Properties predicted by machine learning for possibly hypothetical materials

| Crystal | Space group | Case | Theory | Remark | Result |
|---|---|---|---|---|---|
| Cd0.8125Mg0.1875Se/Hg0.6875Zn0.3125S0.375Te0.625 grown on ZnTe(001) | - | - | ML-HSE06+SOC | this method failed a lab check | ΔEc (Hg0.6875Zn0.3125S0.375Te0.625 relative to Cd0.8125Mg0.1875Se) -0.50 eV |
| glassy Si0.96Sr0.04O1.96 | - | - | ML-DFT (r2SCAN) | a learned potential made the glass | predicted bandgap with tail states 4.79 eV |
| Te in Cu at 650 K | - | - | ML-DFT (r2SCAN) | - | segregation free energy at grain boundaries (ΔF_seg) -0.94 eV |
| glassy aluminum barium boron oxynitride (Ba/(Al+Ba+B) = 0.32, B/(Al+Ba+B) = 0.21, N/(N+O) = 0.77) | - | - | ML-r²SCAN+rVV10 | a learned potential made the glass | formation energy -1.76 eV/atom |
| AuCuAl2O4 | P-6m2 | Al on Cu's site, in the growth that favours it most | ML-r²SCAN with HSE06 band edges | further charges may be stable | defect formation energy E^f for a mid-gap Fermi level 5.67 eV |
| glassy Ta0.47Zr0.38Al0.15O2.16 | - | - | ML-r²SCAN with HSE06's shift | a learned potential made the glass; this method failed a lab check | predicted Tauc gap 4.85 eV |
| glassy Ga0.41Ti0.37Pb0.22O1.575 | - | - | ML-DFT (r2SCAN) | a learned potential made the glass | total dielectric constant (electronic + ionic) 19.0 |
| glassy silicon aluminum oxynitride (Al/(Si+Al) = 0.18, N/(N+O) = 0.37) | - | - | an ML model of a learned potential | - | ρ 2.66 g/cm³ |
| iron(110)/Ti-terminated titanium diboride (0001) (aluminium diboride type) | - | - | ML-r²SCAN+rVV10 | this method failed a lab check | interfacial cleavage energy 5.10 J m-2 |
| Mg2SnSb2O9(01-12) slab | R-3c | - | ML-DFT (r2SCAN) | - | ionisation energy 6.95 eV |
| YLa2Sb2 | I4/mmm | (001) surface | ML-r²SCAN+rVV10 | - | WF 2.66 eV |
| gold(111)/calcium titanate (100) (orthorhombic perovskite type) | - | - | ML-r²SCAN+rVV10 | this method failed a lab check | interfacial cleavage energy 0.70 J m-2 |